the HfN(100)/α-In2Se3 monolayer (tetrahedral In down) junction was studied in ML-r2SCAN+rVV10 with HSE06 band edges (remark: this method failed a lab check), where its electron barrier equals 0.02 eV.
the Al(100)/Bi2Se3 monolayer junction was studied in ML-r2SCAN+rVV10 with HSE06 band edges (remark: this method failed a lab check), where its electron barrier equals -0.80 eV.
Within ML-r2SCAN+rVV10 with HSE06 band edges, the Pb(111)/α-In2Se3 monolayer (octahedral In down) junction (remark: this method failed a lab check) is found to have an electron barrier of -0.53 eV.
Within ML-r2SCAN+rVV10 with HSE06 band edges, the TiN(100)/PtSe2 monolayer junction (remark: this method failed a lab check) is found to have an electron barrier of 0.49 eV.
Within ML-r2SCAN+rVV10 with HSE06 band edges, monolayer GaS on Os(10-10) (remark: this method failed a lab check) is found to have an electron barrier of 0.90 eV.
Within ML-r2SCAN+rVV10 with HSE06 band edges, the IrTe2/MoSe2 monolayer junction (remark: this method failed a lab check) is found to have an electron barrier of 0.98 eV.
Within ML-r2SCAN+rVV10 with HSE06 band edges, the HfTe2/GaS monolayer junction (remark: this method failed a lab check) is found to have an electron barrier of 1.27 eV.
the TiN(100)/HfSe2 monolayer junction was studied in ML-r2SCAN+rVV10 with HSE06 band edges (remark: this method failed a lab check), where its electron barrier equals 0.14 eV.
the CoSi2(111)/SnO monolayer junction was studied in ML-r2SCAN+rVV10 with HSE06 band edges (remark: this method failed a lab check), where its electron barrier equals 1.58 eV.
Within ML-r2SCAN+rVV10 with HSE06 band edges, the Cd(0001)/ZrNCl monolayer junction (remark: this method failed a lab check) is found to have an electron barrier of 0.12 eV.
the TiN(100)/InSe monolayer junction was studied in ML-r2SCAN+rVV10 with HSE06 band edges (remark: this method failed a lab check), where its electron barrier equals -0.11 eV.
monolayer WSi2N4 on Co(10-10) was studied in ML-r2SCAN+rVV10 with HSE06 band edges (remark: this method failed a lab check), where its electron barrier equals 0.54 eV.
the Ni(111)/ZrSe2 monolayer junction was studied in ML-r2SCAN+rVV10 with HSE06 band edges (remark: this method failed a lab check), where its electron barrier equals 0.30 eV.
the RhTe2/BiOCl monolayer junction was studied in ML-r2SCAN+rVV10 with HSE06 band edges (remark: this method failed a lab check), where its electron barrier equals 0.44 eV.
monolayer GaTe on NbC(100) was studied in ML-r2SCAN+rVV10 with HSE06 band edges (remark: this method failed a lab check), where its electron barrier equals 0.30 eV.
monolayer phosphorene on Sc(0001) was studied in ML-r2SCAN+rVV10 with HSE06 band edges (remark: this method failed a lab check), where its electron barrier equals 0.79 eV.
the Ru(11-20)/ZrNCl monolayer junction was studied in ML-r2SCAN+rVV10 with HSE06 band edges (remark: this method failed a lab check), where its electron barrier equals 0.00 eV.
the TaN(100)/BiOCl monolayer junction was studied in ML-r2SCAN+rVV10 with HSE06 band edges (remark: this method failed a lab check), where its electron barrier equals -0.64 eV.
Within ML-r2SCAN+rVV10 with HSE06 band edges, the NiSi2(110)/BiOCl monolayer junction (remark: this method failed a lab check) is found to have an electron barrier of -0.07 eV.
monolayer MoS2 on AuAl2(111) was studied in ML-r2SCAN+rVV10 with HSE06 band edges (remark: this method failed a lab check), where its electron barrier equals 0.49 eV.
Within ML-r2SCAN+rVV10 with HSE06 band edges, the AuIn2(111)/WSe2 monolayer junction (remark: this method failed a lab check) is found to have an electron barrier of 0.74 eV.
Within ML-r2SCAN+rVV10 with HSE06 band edges, monolayer ZrSe2 on Fe(100) (remark: this method failed a lab check) is found to have an electron barrier of 0.30 eV.
Within ML-r2SCAN+rVV10 with HSE06 band edges, monolayer WSi2N4 on Sn(100) (remark: this method failed a lab check) is found to have an electron barrier of 1.08 eV.
the NiAl(110)/α-In2Se3 monolayer (octahedral In down) junction was studied in ML-r2SCAN+rVV10 with HSE06 band edges (remark: this method failed a lab check), where its electron barrier equals -0.15 eV.
the Rh(100)/SnS2 monolayer junction was studied in ML-r2SCAN+rVV10 with HSE06 band edges (remark: this method failed a lab check), where its electron barrier equals 0.68 eV.
the VN(100)/ZrS2 monolayer junction was studied in ML-r2SCAN+rVV10 with HSE06 band edges (remark: this method failed a lab check), where its electron barrier equals 0.31 eV.
the Pb(111)/SnSe2 monolayer junction was studied in ML-r2SCAN+rVV10 with HSE06 band edges (remark: this method failed a lab check), where its electron barrier equals 0.05 eV.
Within ML-r2SCAN+rVV10 with HSE06 band edges, the Cd(10-10)/MoSSe monolayer (Se side down) junction (remark: this method failed a lab check) is found to have an electron barrier of 0.68 eV.
monolayer MoS2 on TaS2 was studied in ML-r2SCAN+rVV10 with HSE06 band edges (remark: this method failed a lab check), where its electron barrier equals 1.71 eV.
Within ML-r2SCAN+rVV10 with HSE06 band edges, the graphite/BiOBr monolayer junction (remark: this method failed a lab check) is found to have an electron barrier of -0.17 eV.
the ZrC(100)/WSi2N4 monolayer junction was studied in ML-r2SCAN+rVV10 with HSE06 band edges (remark: this method failed a lab check), where its electron barrier equals 0.73 eV.
the NbC(100)/SnS2 monolayer junction was studied in ML-r2SCAN+rVV10 with HSE06 band edges (remark: this method failed a lab check), where its electron barrier equals 0.14 eV.